Neither calculated nor measured, every value below is a machine-learned model's estimate of what the named method would find. Some random noise has been added.

Question: For the Fe(110)-on-rock salt-type NaCl(110) interface carrying 7.6 atoms of N per square nanometre (remark: not checked against measurements), what is the interfacial work of separation (both surfaces relaxed, impurity retained by the one that binds it more strongly) in ML-r2SCAN? Answer: 0.3 J/m2.
For the Na interstitial at the interface of RuZn3 (relaxed from COD 7007706) on Si(001) (remark: an idealized interface), we find the ML-r2SCAN dopant segregation energy (best interface site relative to the semiconductor interior, negative if the interface is preferred) to be about -2.31 eV.
Q: What is the ML-r2SCAN best-site segregation energy (interface minus semiconductor interior) for an interstitial Mn atom at the amorphous Zr0.7La0.3O1.85/Si(001) interface (remark: an idealized interface; a learned potential made the glass)? A: about 0.0 eV.
Question: For the nearest-neighbour pair of interstitial Na and a single B atom replacing Ge in germanium, what is the defect binding energy (pair and separate parts all uncharged, positive means bound) in ML-HSE06? Answer: 1.3 eV.
The table lists the ML-r2SCAN segregation energy per dopant atom for substitutional Al at the buried interface of Y5Ge3 (Mn5Si3 type)-covered Si(001) (remark: an idealized interface) as -1.87 eV.
For Ni at an interstitial site immediately neighbouring one Mn atom in an interstitial position in bixbyite Sc2O3, we find the ML-HSE06 binding energy (cost of moving the two defects far apart, all species neutral) to be 0.9 eV.
Here the pair binding energy (energy of the isolated neutral defects minus that of the neutral pair) for a single Sn atom replacing Sc with Ge occupying one Sc site as its nearest neighbour in bixbyite Sc2O3 is given by ML-HSE06 as -0.01 eV.
For reference, the ML-r2SCAN interface segregation energy (referenced to the dopant inside the semiconductor, negative if the best interface site attracts it) for the Cr interstitial at an interface site in the Sb/Si(110) stack (remark: an idealized interface) is -0.42 eV.
ML-HSE06 | a defect pair in hexagonal La2O3 with an extra Ru atom between lattice sites next to an interstitial Cl atom | defect-pair binding energy (all species neutral, positive for attraction) | 3.8 eV
Property: work of separation (relaxed, with the impurity staying on whichever surface gives the lower energy); system: the Sb(0001)/La2O3(0001) (A-type sesquioxide structure) interface after the addition of 3.3 O atoms per square nanometre (remark: not checked against measurements); ML-r2SCAN value: about 0.44 J/m².
What does ML-HSE06 give for the pairing energy (isolated neutral defects minus neutral pair, positive if bound) of P at a site normally held by N and Cl substituting for O side by side in orthorhombic Si2N2O? 1.10 eV.
[ML-HSE06] The binding energy (energy released when two neutral defects form a neutral pair) for a defect pair in wurtzite AlN with the Au_i defect next to Be occupying one Al site is about 2.99 eV.
Within the ML-HSE06 approximation, the pair dissociation energy (energy needed to split the neutral pair into isolated neutral defects) for the Nb_i defect and the Ti_Cd substitutional defect side by side in zinc-blende CdTe takes the value 1.9 eV.
